Estimated by a model fitted to DFT

Task: estimate the surrogate HSE06 result for a nearest-neighbor pair of a F atom at an interstitial site and an Al_Si substitution in 4H-SiC.
Answer: fixed-charge binding energy for Al_Si(-1) + F_i(-1) → Al_Si–F_i(-2) -0.27 eV

Q: What does ML-predicted HSE06 give for the first-neighbour pair formed by one H atom in an interstitial position and Br substituting for N in bulk hexagonal BN (remark: shallow levels aren't counted)?
A: The +1/-1 level relative to the VBM is 4.91 eV.

Q: What does ML-estimated HSE06 give for interstitial K beside Fe on the Si site in α-quartz SiO2?
A: The fixed-charge binding energy for Fe_Si(0) + K_i(+1) → Fe_Si–K_i(+1) is 0.38 eV.

Task: estimate the ML-predicted HSE06 result for a complex of Ga in place of one Y atom and Hf on the Y site in C-type Y2O3.
Answer: fixed-charge binding energy for Ga_Y(-2) + Hf_Y(0) → Ga_Y–Hf_Y(-2) 0.41 eV

Task: estimate the estimated r2SCAN result for the Br_O–V_O complex carrying total charge +3 in GeO2 (rutile).
Answer: migration barrier 2.56 eV

Task: estimate the estimated HSE06 result for a complex of Fe at an Al site and Zn in place of one Al atom in α-Al2O3.
Answer: binding energy (attraction positive) for Fe_Al(+1) + Zn_Al(0) → Fe_Al–Zn_Al(+1) 0.63 eV

Q: What does ML-estimated HSE06 give for a complex of the Ca-on-In substitution and one Si atom in place of a host O atom at nearest-neighbour separation in bixbyite In2O3?
A: The association energy for Ca_In(-1) + Si_O(+4) → Ca_In–Si_O(+3) is 2.22 eV.

Q: What does ML-HSE06 give for K on the Hf site next to Mg substituting for Zr in HfZrO4 (space group Pc) (an ordered alloy) (remark: shallow levels aren't counted)?
A: The thermodynamic charge transition level (-1/-2) from the valence band is 1.57 eV.

Q: What does estimated HSE06 give for Al on Zn's site next to Cd on Zn's site in zinc-blende ZnSe?
A: The complex binding energy with E_F at the valence band's top is 0.1 eV.

Task: estimate the ML-estimated HSE06 result for C on Hf's site next to Sn on Hf's site in monoclinic HfO2 (space group P21/c).
Answer: fixed-charge binding energy for C_Hf(0) + Sn_Hf(0) → C_Hf–Sn_Hf(0) 0.41 eV

Q: What does ML-estimated HSE06 give for Ba on Ga's site next to Ta on Ga's site in InGaZnO4 (space group P2/m) (an ordered alloy)?
A: The binding energy for all-neutral constituents is 2.74 eV.

Task: estimate the ML-predicted HSE06 result for the nearest-neighbour configuration of one F atom in place of a host As atom and B at a site normally held by Al in cubic AlAs.
Answer: association energy for B_Al(0) + F_As(0) → B_Al–F_As(0) 0.46 eV